Estimates, from a fitted model

Table. ML-estimated bandgap [eV].
Eu(CeSe2)2 (Fddd): 1.61
K3Er2Ga15S27: 3.23
SnCs2I5Cl: 1.48
Bi1.99Ca0.01Te3 (R-3m, rhombohedral): 0.19
Cs3Bi0.96Sb0.04: 0.61
Cd2Rb3O6: 3.16
YHS0.95Se0.05O5: 6.36
KNdO2: 5.07
Mg0.99Be0.01Se: 4.75
NdAlS3: 2.70
DyAs2H9: 3.39
Mg0.98Cd0.02O: 7.16
Sn0.95P0.05O2: 4.03
SeS2: 2.21
BaAgAuGe0.99Bi0.01Se4: 1.55
Li0.4K3.6Br2O: 3.26
BaAl2Cl8: 7.14
CsCu3S10SbTa: 1.52
Pb0.94Sr0.06Se: 0.31
Nd0.63VLu0.37O4: 3.55
HgCrCs2Cl6: 2.11
TiI0.8Cl0.2O: 1.66
Cd0.1In0.9Te0.05As0.95: 0.53
AlP0.93Sb0.07: 2.13